## amorphous TeO$_2$-Ta$_2$O$_5$-Al$_2$O$_3$ (molar ratio 65.8:19.5:14.8)
ML-r2SCAN+rVV10 results
remark: a learned potential made the glass
formation energy: -2.13 eV/atom

## silver(111) (Fm$\bar{3}$m) contact on Cu$_2$CdSiS$_4$(010) (Pmn2$_1$)
ML-r2SCAN+rVV10 with HSE06 band edges results
remark: this method failed a lab check
electron barrier: 0.88 eV